Estimates for ideal, clean interfaces

| formula | theory | remark | work of separation [J/m²] |
|---|---|---|---|
| tetragonal TmOI(001)/rhombohedral YOF(0001) junction | surrogate r2SCAN+rVV10 | - | 0.23 |
| monoclinic Ta6S(100)/hexagonal Pt2B(0001) junction | surrogate r2SCAN+rVV10 | - | 4.05 |
| body-centered cubic Li(110)/cubic PbSe(100) junction | surrogate r2SCAN+rVV10 | this method failed a lab check: work of separation | 1.16 |
| bcc Cr(100)/tetragonal AgAlS2(110) junction | surrogate r2SCAN+rVV10 | this method failed a lab check: work of separation | 1.78 |
| tetragonal Cr5B3(112)/body-centered cubic W(100) junction | surrogate r2SCAN+rVV10 | - | 5.73 |
| L12 TmIn3(110)/orthorhombic YF3(010) junction | surrogate r2SCAN+rVV10 | this method failed a lab check: work of separation | 0.74 |
| hexagonal Hf5Si3(10-11)/3C-Ag(110) junction | surrogate r2SCAN+rVV10 | - | 2.74 |
| cubic LaSn3(111)/trigonal HfTe2(0001) junction | surrogate r2SCAN+rVV10 | - | 0.55 |
| P4/nmm LaSF(001) on Fd-3m C(111) | surrogate r2SCAN+rVV10 | - | 1.89 |
| orthorhombic IrSi(011)/tetragonal MnGa(001) junction | surrogate r2SCAN+rVV10 | - | 3.55 |
| La(111)/TaN(001) (rock salt type) stack | surrogate r2SCAN+rVV10 | this method has passed no lab check, and failed one on pairs that react | 2.36 |
| I41/amd WB(001) on P-1 HfZrO4(110) [baddeleyite (110)] | surrogate r2SCAN+rVV10 | this method failed a lab check: work of separation | 1.45 |
| Pt(111)/wurtzite-structured BeO(11−20) stack | surrogate r2SCAN+rVV10 | this method failed a lab check: a work of adhesion's change between two substrates | 0.86 |
| Cmce FeSi2(010) on Imm2 SrSi6N8(010) | surrogate r2SCAN+rVV10 | - | 1.54 |
| tetragonal Ta2B(101)/cubic AuZn(110) junction | surrogate r2SCAN+rVV10 | - | 3.4 |
| I4/mcm Co2B(101) on Fm-3m Al(100) | surrogate r2SCAN+rVV10 | - | 4.22 |